Surrogate-model predictions

Within ML-r2SCAN+rVV10, the D03 Fe3Al(100)/trigonal Ge2As2Te5(0001) interface (remark: this method failed a lab check: work of separation) is found to have an ideal work of separation of 1.74 J/m^2.
the tetragonal CoSn2(100)/trigonal SnS2(0001) interface was studied in ML-r2SCAN+rVV10 (remark: this method failed a lab check: work of separation), where its ideal work of separation equals 0.44 J/m^2.
Within ML-r2SCAN+rVV10, the fcc Ag(100)/cubic ZnSe(100) interface (remark: this method failed a lab check: work of separation) is found to have an ideal work of separation of 0.95 J/m^2.
the tetragonal TaTe4(100)/monoclinic TaAs2(20-1) interface was studied in ML-r2SCAN+rVV10, where its ideal work of separation equals 0.64 J/m^2.
the orthorhombic Sr3Sn2O7(100)/zinc-blende BeTe(100) interface was studied in ML-r2SCAN+rVV10, where its ideal work of separation equals 1.71 J/m^2.
Within ML-r2SCAN+rVV10, the monoclinic NbTe2(10-1)/hexagonal Pd2Si(11-21) interface is found to have an ideal work of separation of 0.82 J/m^2.
Within ML-r2SCAN+rVV10, the Pb(001)/Ta2O5(100) interface (remark: this method failed a lab check: a work of adhesion's change between two substrates) is found to have an ideal work of separation of 0.43 J/m^2.
Within ML-r2SCAN+rVV10, the monoclinic NdSe2(100)/cubic Ge(100) interface is found to have an ideal work of separation of 0.86 J/m^2.